## CaNi (Pmmn)
ML-r²SCAN results
width of the photon-energy range with hyperbolic dispersion: 0.00 eV

## Ta5Nb4Cu3Rh5 (Cmmm)
ML-r²SCAN results
width of the photon-energy range with hyperbolic dispersion: 0.00 eV